Estimated by a model fitted to DFT

[ML-estimated r²SCAN+rVV10] Im-3m Mo(110) on Pbcm TlF(100) (remark: this method failed a lab check: work of separation): work of separation = 0.8 J/m²
[ML-estimated r²SCAN+rVV10] La(111) on ZrC(001) (rock salt structure) (remark: this method has passed no lab check, and failed one on pairs that react): work of separation = 2.2 J/m²
[ML-estimated r²SCAN+rVV10] rhombohedral Th₃N₄ (0001)/orthorhombic Ba₂ZnAs₂ (110) stack: work of separation = 0.7 J/m²
[ML-estimated r²SCAN+rVV10] tetragonal CoPt (100)/hexagonal ZrTe (10-11) stack: work of separation = 3.9 J/m²
[ML-estimated r²SCAN+rVV10] hexagonal Hf (10-11)/monoclinic Pt₃Si (10-1) stack: work of separation = 4.9 J/m²
[ML-estimated r²SCAN+rVV10] tetragonal V₃S (110)/orthorhombic In₄Te₃ (010) stack (remark: this method failed a lab check: work of separation): work of separation = 0.9 J/m²
[ML-estimated r²SCAN+rVV10] Cmcm HfSi2(010) on Pnma Ba3GeO(010) (remark: this method failed a lab check: work of separation): work of separation = 1.2 J/m²
[ML-estimated r²SCAN+rVV10] cubic HoMg (110)/orthorhombic Zr₃AlN (001) stack: work of separation = 2.4 J/m²